- I41md NbAs(001) on Pm-3m Ca3SnO(100): ML-r2SCAN+rVV10 interface dipole 2.1 eV